Machine-learning estimates for possibly hypothetical materials (not calculations).

[ML-r2SCAN+rVV10] AgSb₂ [P-3m1, No. 164]: shear modulus = 23.9 GPa
[ML-r2SCAN] AlLaCaBaSe₅ (012) [Fmmm, No. 69]: ionization energy = 5.32 eV
[ML-r2SCAN] Zr [Im-3m, No. 229], Cr as a dilute alloying solute: heat of solution from its element = 0.59 eV
[ML-r2SCAN] Tc [I41/amd], dilute Ag solute: heat of solution from its element = 1.32 eV
[ML-r2SCAN+rVV10] monolayer TiS3 on AuIn2(111): unrelaxed work of separation = 0.55 J/m²
[ML-r2SCAN] Au₇FeLi₈O₁₆ [P-1, No. 2]: static permittivity = 13.3
[ML-r2SCAN] Sr₂GeTe₂S₂ [Ama2, No. 40]: predicted band gap = 1.34 eV
[ML-r2SCAN+rVV10 with HSE06 band edges] Co(0001) bonded to Li₂CO₃(001) (zabuyelite structure): electron barrier = 4.28 eV
[ML-r2SCAN, quasi-harmonic to first order] GeSi₂ [R-3m, No. 166]: mean linear thermal expansion at 300 K by r2SCAN = 3.9 10⁻⁶/K
[ML-r2SCAN] Hg₈Ca (101) [I4/mmm, No. 139]: surface energy = 0.35 J/m2
[ML-r2SCAN+rVV10] In₆ZnTe₄ (001) [P-1, No. 2]: surface energy = 0.34 J/m2
[ML-r2SCAN+rVV10] ordered HgGe₀.₅Si₀.₅Te₂ [P2₁, No. 4] (remark: without LO-TO splitting): top optical phonon = 377 cm-1
[ML-r2SCAN] HfZrTa2Si2 [I4mm]: predicted band gap = 0.00 eV
[ML-r2SCAN+rVV10] two-layer LuSe₃ slab (remark: this method failed a lab check): work of separation = 0.385 J/m²
[ML-r2SCAN+rVV10] La(111) bonded to AlF₃(01−12) (rhombohedral trifluoride structure) (remark: this method failed a lab check): work of separation = 1.13 J/m²
[ML-r2SCAN] Sr₃Ba₃BNO₆ [P2₁/c, No. 14] (remark: without LO-TO splitting): top optical phonon = 1151 cm-1